Machine-learning estimates, not calculations

formula & method & remark & work of separation [J/m²] \\
\hline
CaCd$_{2}$Sb$_{2}$(0001)/UO$_{3}$(110) stack & ML-r²SCAN+rVV10 & - & 0.56 \\
Pm-3m ScPt(110) on Fd-3m MgAl2O4(110) & ML-r²SCAN+rVV10 & this method failed a lab check: work of separation & 1.8 \\
In(110)/PbClF(001) stack & ML-r²SCAN+rVV10 & this method failed a lab check: work of separation & 0.28 \\
NiSi$_{3}$P$_{4}$(100)/monoclinic BiVO$_{4}$(010) stack & ML-r²SCAN+rVV10 & - & 0.96 \\
Cr$_{2}$AlC(10$\bar{1}$0)/FeCo(110) stack & ML-r²SCAN+rVV10 & - & 3.08 \\
Ir(111) on TaB(111) (CrB structure) & ML-r²SCAN+rVV10 & this method has passed no lab check, and failed one on pairs that react & 5.25 \\
VIr$_{3}$(100)/MgGeN$_{2}$(010) stack & ML-r²SCAN+rVV10 & this method failed a lab check: work of separation & 3.99 \\
P6/mmm NdGa2(10-12) on Imm2 Cu2GeTe3(010) & ML-r²SCAN+rVV10 & - & 1.69 \\
LiI(100)/PdSe$_{2}$(001) stack & ML-r²SCAN+rVV10 & - & 0.36 \\
Ru(0001)/CoSi(110) interface & ML-r²SCAN+rVV10 & this method has passed no lab check, and failed one on pairs that react & 4.09 \\
Ta$_{2}$C(0001)/YGe(001) stack & ML-r²SCAN+rVV10 & - & 3.03 \\
Dy(10$\bar{1}$0)/MgS(100) stack & ML-r²SCAN+rVV10 & this method failed a lab check: work of separation & 1.03 \\
TiSe(10$\bar{1}$0)/Y$_{2}$Ge$_{2}$O$_{7}$(001) stack & ML-r²SCAN+rVV10 & this method failed a lab check: work of separation & 1.13 \\
Fm-3m YSe(100) on Pnma NdScO3(101) & ML-r²SCAN+rVV10 & this method failed a lab check: work of separation & 1.43 \\
GaF$_{3}$(0001)/Y$_{6}$WO$_{12}$(10$\bar{1}$1) stack & ML-r²SCAN+rVV10 & - & 1.37 \\
Co$_{2}$MnSn(100)/KDyS$_{2}$(10$\bar{1}$4) stack & ML-r²SCAN+rVV10 & this method failed a lab check: work of separation & 1.74 \\
Pmmm KAuO2(010) on R-3m CuRhO2(01-12) & ML-r²SCAN+rVV10 & - & 0.44 \\
ZrSi(001)/Bi$_{2}$Ir$_{2}$O$_{7}$(110) stack & ML-r²SCAN+rVV10 & - & 3.79 \\
TiB$_{2}$(0001)/Zr$_{3}$GeO$_{8}$(001) stack & ML-r²SCAN+rVV10 & this method failed a lab check: work of separation & 4.58 \\
Ti(0001) on Al2SiO5(001) (andalusite structure) & ML-r²SCAN+rVV10 & this method failed a lab check: a work of adhesion's change between two substrates & 2.17 \\
R-3m KLaO2(10-14) on Fm-3m RbCl(100) & ML-r²SCAN+rVV10 & - & 0.34 \\
CaI$_{2}$(0001)/MgAl$_{2}$Se$_{4}$(0001) stack & ML-r²SCAN+rVV10 & - & 0.17 \\
rhombohedral LaAlO$_{3}$(11$\bar{2}$0)/K$_{2}$S(110) stack & ML-r²SCAN+rVV10 & - & 0.76 \\
Fm-3m Au(111) on P6222 TaGe2(10-10) & ML-r²SCAN+rVV10 & - & 2.49 \\
Fe(110)/Ti$_{2}$N(110) interface & ML-r²SCAN+rVV10 & this method has passed no lab check, and failed one on pairs that react & 3.93 \\
TaC(100)/GdSb(100) stack & ML-r²SCAN+rVV10 & - & 1.75 \\
BaNb$_{2}$O$_{6}$(001)/RbF(100) stack & ML-r²SCAN+rVV10 & - & 1.19 \\
Pa-3 PdSb2(100) on P63/mmc Be(10-11) & ML-r²SCAN+rVV10 & - & 1.6 \\
Cu$_{2}$CdSiTe$_{4}$(103)/Cu$_{2}$CdGeTe$_{4}$(103) stack & ML-r²SCAN+rVV10 & - & 1.22 \\
Sc$_{2}$O$_{2}$S(0001)/MgI$_{2}$(0001) stack & ML-r²SCAN+rVV10 & - & 0.23 \\
Mo$_{2}$N(001)/InTe(100) stack & ML-r²SCAN+rVV10 & - & 1.99 \\
Fm-3m ScAs(100) on P41212 MgAs4(100) & ML-r²SCAN+rVV10 & this method failed a lab check: work of separation & 0.72 \\